Machine-learning estimates, not calculations

Q: What does ML-r2SCAN+rVV10 give for bcc W(100)/Cr3C2(101)?
A: The work of separation W_sep is 5.5 J/m².

Task: estimate the ML-r2SCAN+rVV10 result for Cmcm Hf3AlN(021) on Fm-3m CdF2(111) (remark: this method failed a lab check: work of separation).
Answer: work of separation W_sep 2.5 J/m²

Q: What does ML-r2SCAN+rVV10 give for Pd(111) on HfGeO4(112) (scheelite structure) (remark: this method failed a lab check: a work of adhesion's change between two substrates)?
A: The work of separation W_sep is 1.6 J/m².

Q: What does ML-r2SCAN+rVV10 give for R-3m GeSb2Te4(0001) on P21/m PbTi3O7(001)?
A: The work of separation W_sep is 0.3 J/m².

Task: estimate the ML-r2SCAN+rVV10 result for Cu3TaS4(110)/BiAlO3(11-20).
Answer: work of separation W_sep 1.1 J/m²

Q: What does ML-r2SCAN+rVV10 give for WB2(10-12)/OsP2(001) (remark: this method failed a lab check: work of separation)?
A: The work of separation W_sep is 3.2 J/m².

Task: estimate the ML-r2SCAN+rVV10 result for YGe(111)/CoAl(111).
Answer: work of separation W_sep 3.3 J/m²

Q: What does ML-r2SCAN+rVV10 give for a film of Cu(111) on polar orthorhombic hafnia-structured ZrO2(110) (remark: this method failed a lab check: a work of adhesion's change between two substrates)?
A: The work of separation W_sep is 1.3 J/m².

Q: What does ML-r2SCAN+rVV10 give for I-43d Sc4C3(110) on Fm-3m LiI(110)?
A: The work of separation W_sep is 1.3 J/m².

Task: estimate the ML-r2SCAN+rVV10 result for Fe3Si(100)/TiB2(10-12).
Answer: work of separation W_sep 5.3 J/m²

Task: estimate the ML-r2SCAN+rVV10 result for Cmcm YGe(010) on I41/amd Sn(110).
Answer: work of separation W_sep 1.7 J/m²

Task: estimate the ML-r2SCAN+rVV10 result for PdGa(110)/LiZnN(110) (remark: this method failed a lab check: work of separation).
Answer: work of separation W_sep 2 J/m²

Task: estimate the ML-r2SCAN+rVV10 result for Mo2C(111)/ZnV2O6(001) (remark: this method failed a lab check: work of separation).
Answer: work of separation W_sep 2 J/m²

Q: What does ML-r2SCAN+rVV10 give for NiF2(100)/cubic ZrO2(111)?
A: The work of separation W_sep is 1.3 J/m².

Q: What does ML-r2SCAN+rVV10 give for CaO(100)/RuGa2(001)?
A: The work of separation W_sep is 0.9 J/m².

Q: What does ML-r2SCAN+rVV10 give for CuS(0001)/V(110)?
A: The work of separation W_sep is 4.9 J/m².

Task: estimate the ML-r2SCAN+rVV10 result for PdGe(101)/Sr4As2O(001) (remark: this method failed a lab check: work of separation).
Answer: work of separation W_sep 1.2 J/m²

Task: estimate the ML-r2SCAN+rVV10 result for LaNi2(110)/LiZnP(110) (remark: this method failed a lab check: work of separation).
Answer: work of separation W_sep 2 J/m²

Q: What does ML-r2SCAN+rVV10 give for Li3TaO4(001)/tetragonal GeO2(110)?
A: The work of separation W_sep is 1.4 J/m².

Q: What does ML-r2SCAN+rVV10 give for P-4m2 Ga2AsP(100) [zincblende (110)] on P63mc ZnO(11-20)?
A: The work of separation W_sep is 1.2 J/m².

Task: estimate the ML-r2SCAN+rVV10 result for Pd7Se4(010)/Cu(111).
Answer: work of separation W_sep 2.4 J/m²

Q: What does ML-r2SCAN+rVV10 give for Pm-3m HoTl(111) on P-3m1 ThCu2P2(0001) (remark: this method failed a lab check: work of separation)?
A: The work of separation W_sep is 1.9 J/m².

Q: What does ML-r2SCAN+rVV10 give for La2BiO2(101)/TiW(111) [bcc (111)]?
A: The work of separation W_sep is 2.6 J/m².

Task: estimate the ML-r2SCAN+rVV10 result for Pm-3m TaIr3(100) on F-43m InP(100) (remark: this method failed a lab check: work of separation).
Answer: work of separation W_sep 3.5 J/m²